Estimates from a network trained on simulations for known or invented materials

MgNi6Sb (Pmm2, orthorhombic), (010) surface plane by ML-r2SCAN+rVV10 => surface formation energy 1.85 J/m2
Y2RuAgC (P4/mmm, tetragonal), (100) surface plane by ML-r²SCAN => surface formation energy 1.48 J/m2
Te2Nb (P6/mmm, hexagonal), (10-11) surface plane by ML-r²SCAN => surface formation energy 0.26 J/m2
SrSnZn6Ti8O24 (R-3, rhombohedral), (10-14) surface plane by ML-r²SCAN => surface formation energy 0.99 J/m2